{"compound": "Ga2 Ge1 Mn8", "space_group": "C2/m", "method": "ML-r2SCAN", "shear modulus G [GPa]": 48.8}